ML-r²SCAN+rVV10 gives Al3In3Hg2As4N6 (Pmn21) (temperature: 300) a mean κ_lat at 300 K with no phonon–isotope scattering (r2SCAN phonon BTE) of 6 W m⁻¹ K⁻¹. ML-r²SCAN+rVV10 predicts that CaCd7Te16 (P-1) (temperature: 300) has a mean κ_lat at 300 K with no phonon–isotope scattering (r2SCAN phonon BTE) of 0.6 W m⁻¹ K⁻¹. ML-r2SCAN gives K2PuTm2O6 (C2/m) a mean κ_lat at 300 K with no phonon–isotope scattering (r2SCAN phonon BTE) of 5 W m⁻¹ K⁻¹. ML-r2SCAN predicts that BeAlBS4 (I-4) (at 300 K) has an isotopically pure κ_ph of 30 W m⁻¹ K⁻¹.